Surrogate-model predictions

ScS(100)/KI(100) was studied in ML-estimated r²SCAN+rVV10 (remark: this method failed a lab check: work of separation), where its work of separation (WoS) equals 0.2 J m⁻².

I4/mcm Ni2B(110) on Fd-3m ScNi2(111) was studied in ML-estimated r²SCAN+rVV10, where its work of separation (WoS) equals 4.3 J m⁻².

the V<sub>2</sub>C(111) (ζ-Fe2N type)–Mg(0001) interface was studied in ML-estimated r²SCAN+rVV10 (remark: this method has passed no lab check, and failed one on pairs that react), where its interfacial cleavage energy equals 2.38 J m⁻².

Within ML-estimated r²SCAN+rVV10, Fm-3m Al(111) on P-3m1 PdTe2(0001) is found to have a work of separation (WoS) of 1.03 J m⁻².

hexagonal Co(0001)/AgAlTe<sub>2</sub>(110) was studied in ML-estimated r²SCAN+rVV10 (remark: this method failed a lab check: work of separation), where its work of separation (WoS) equals 1.46 J m⁻².

Within ML-estimated r²SCAN+rVV10, MoN(10-11)/Mo(110) is found to have a work of separation (WoS) of 4.97 J m⁻².

Cs(100)/NbAs(101) was studied in ML-estimated r²SCAN+rVV10, where its work of separation (WoS) equals 1.37 J m⁻².

Pt(111)/InSb(100) was studied in ML-estimated r²SCAN+rVV10 (remark: this method failed a lab check: work of separation), where its work of separation (WoS) equals 2.5 J m⁻².

Within ML-estimated r²SCAN+rVV10, Pm-3m SrMg(110) on Pnma CaZrO3(010) (remark: this method failed a lab check: work of separation) is found to have a work of separation (WoS) of 0.98 J m⁻².

SmSF(001)/Cu<sub>2</sub>ZnGeSe<sub>4</sub>(001) was studied in ML-estimated r²SCAN+rVV10, where its work of separation (WoS) equals 0.75 J m⁻².

Within ML-estimated r²SCAN+rVV10, ScPd<sub>3</sub>(110)/Ag(110) is found to have a work of separation (WoS) of 3.29 J m⁻².

Within ML-estimated r²SCAN+rVV10, Fm-3m Ca(100) on I4/mmm NbGa3(001) is found to have a work of separation (WoS) of 2.15 J m⁻².

Within ML-estimated r²SCAN+rVV10, TiC(100)/ZrCoBi(100) (remark: this method failed a lab check: work of separation) is found to have a work of separation (WoS) of 2.04 J m⁻².

Cu<sub>2</sub>CdSnS<sub>4</sub>(001)/Sr<sub>2</sub>Sn(001) was studied in ML-estimated r²SCAN+rVV10, where its work of separation (WoS) equals 1.23 J m⁻².

HfRu(100)/V<sub>3</sub>Sb(100) was studied in ML-estimated r²SCAN+rVV10, where its work of separation (WoS) equals 4.51 J m⁻².

Within ML-estimated r²SCAN+rVV10, Ti<sub>3</sub>AlC<sub>2</sub>(0001)/FeB(001) is found to have a work of separation (WoS) of 4.94 J m⁻².